Output of a DFT surrogate for real and hypothetical materials.

| Compound | Space group | System | Method | Remark | Result |
|---|---|---|---|---|---|
| GdAl23Si6O48 | Pm | (010) surface, from the bulk band edges | ML-hybrid DFT (HSE06) | - | ionization potential 8.30 eV |
| Ga3AlN4 | P-43m | O on N's site | ML-r2SCAN with HSE06 band edges | further charges may be stable | ε(+/0) − E_v 3.63 eV |